{"compound": "Co6 Li4 O12 Sc1 Ti1", "space_group": "C2/c", "method": "ML-r2SCAN meta-GGA", "effective mass of holes [m0]": 4.0}